Properties predicted by machine learning for real and hypothetical materials (not calculations).

BaSnO3 (110) (Pm-3m) on top of TaN (100) (Fm-3m) by ML-r2SCAN+rVV10 (remark: this method failed a lab check) → work of separation 2.69 J/m²